Properties predicted by machine learning for materials that may not exist (not simulated directly).

interface between Pd(111) and NiSi2(111) | ML-r2SCAN+rVV10 (remark: this method failed a lab check) | reversible work per unit area to separate the interface into two free surfaces 3.97 J/m^2
LuIr3B2(11-22) [P6/mmm] | ML-DFT-r2SCAN | work function φ 4.54 eV
Mn3AlGa2Ge3 [P4/nmm], (001) surface | ML-DFT-r2SCAN | work function φ 4.60 eV
Nb3Au(111) on InGaAs2(100) [zincblende (110)] | ML-r2SCAN+rVV10 with HSE06 band edges (remark: this method failed a lab check) | n-type SBH 0.09 eV
Pd(10-11) [P63/mmc] | ML-DFT-r2SCAN | work function φ 5.06 eV
TiNb3Mn8 [P3m1] | ML-DFT-r2SCAN | formation energy -0.06 eV per atom
La3Au2Ga3 [Cmcm] | ML-DFT-r2SCAN | shear modulus of elasticity 25.6 GPa
NiSi2(111) on InSe(0001) [P63/mmc], fit 2 | ML-r2SCAN+rVV10 with HSE06 band edges (remark: this method failed a lab check) | n-type SBH -0.12 eV
bilayer MnSb2Te4 | ML-r2SCAN+rVV10 (remark: this method failed a lab check) | energy per unit area required to separate the layers 0.314 J/m^2
spinel MgSc2Te4, Te interstitial, at the chemical potential limit most favorable to the defect | ML-r2SCAN with HSE06 band edges (remark: further charges may be stable) | formation energy ΔEf with the Fermi level at the center of the bandgap 1.61 eV
interface of PbHfO3 with BiSc0.25In0.75O3 on LaInO3(001) | an ML model of a dielectric-dependent hybrid + SOC (remark: this method failed a lab check) | CBM of BiSc0.25In0.75O3 relative to PbHfO3 0.03 eV
interface between Re(0001) and YAlO3(001) | ML-r2SCAN+rVV10 with HSE06 band edges | n-type SBH 3.34 eV
Pm-3m FeCo(110) on P-43m Cu3TaS4(110), fit 2 | ML-r2SCAN+rVV10 with HSE06 band edges (remark: this method failed a lab check) | n-type SBH 1.22 eV
interface between Sb(0001) and Ti-terminated Ti5Si3(0001) | ML-r2SCAN+rVV10 (remark: this method failed a lab check) | reversible work per unit area to separate the interface into two free surfaces 1.94 J/m^2
In0.6875Al0.3125P/In0.3125Al0.0625Ga0.625P on Zn0.375Cd0.625Se(001) | ML-HSE06 + SOC (remark: this method failed a lab check) | CBM of In0.3125Al0.0625Ga0.625P relative to In0.6875Al0.3125P -0.13 eV
HfNi2Ga on AlGaN2(10-10) | ML-r2SCAN with HSE06 band edges (remark: this method failed a lab check) | n-type SBH 1.66 eV
KCoPt2O6 [P-31m] | ML-r2SCAN+U (remark: without LO-TO splitting) | top zone-centre optical mode 605 cm⁻¹
interface of Sr0.5Pb0.5Sn0.75Ti0.25O3 with La0.5Bi0.5In0.5Lu0.5O3 on Sr0.5Pb0.5ZrO3(001) | an ML model of a dielectric-dependent hybrid + SOC (remark: this method failed a lab check) | VBM of Sr0.5Pb0.5Sn0.75Ti0.25O3 relative to La0.5Bi0.5In0.5Lu0.5O3 -0.21 eV
CaCuIn4 [Cmcm] | ML-DFT-r2SCAN | shear modulus of elasticity 26.7 GPa
Fe3Si(100) on CaZrO3(010) | ML-r2SCAN+rVV10 with HSE06 band edges (remark: this method failed a lab check) | n-type SBH 2.03 eV
K2PbBr6(110) [P4/mnc], from the bulk band edges | ML-DFT-HSE06 | ionization potential 7.39 eV
RbNbO2(10-11) [P63/mmc], from the bulk band edges | ML-DFT-HSE06 | ionization potential 2.38 eV
ZnSn2PPt2 [C2/m], pair of Pt_Sn and Sn_Pt antisite defects, charge: 0 | ML-DFT-r2SCAN | formation energy of a pair of neighbouring anti-site defects 2.13 eV
Ti4Cr3Ga2S7 [C2/m] | ML-DFT-r2SCAN | plasma energy 1.79 eV